ML-r²SCAN shifted to the HSE06 gap + SOC gives Cs₂K₂CaSbBr₉ (space group P1) an estimated energy difference ΔE (absorption onset minus band gap) of 0.02 eV.
ML-r²SCAN+rVV10 shifted to the HSE06 gap predicts that C₁₁H₁₂N₄Ge (space group C2/c) has an estimated energy difference ΔE (absorption onset minus band gap) of 0.06 eV.
ML-r²SCAN shifted to the HSE06 gap gives CaGeF₆ (space group P1) an estimated energy difference ΔE (absorption onset minus band gap) of 0.35 eV.
ML-r²SCAN shifted to the HSE06 gap + SOC predicts that BiInSi₂S₅ (space group Cmc2₁) has an estimated energy difference ΔE (absorption onset minus band gap) of 0.18 eV.